At the ML-r²SCAN+U level, CoF6GaLi (P4_2nm, #102) shows a Poisson's ratio ν of 0.310.
At the ML-DFT (r2SCAN) level, GaMn2Pt4Zn3 (P-4m2, #115) shows a Poisson's ratio ν of 0.353.
According to ML-DFT (r2SCAN), NbNi3In2 (P4/mmm) has a Poisson's ratio ν of 0.353.
At the ML-DFT (r2SCAN) level, Ca2Hf3Fe9SbPd14 (Imm2) shows a Poisson's ratio ν of 0.344.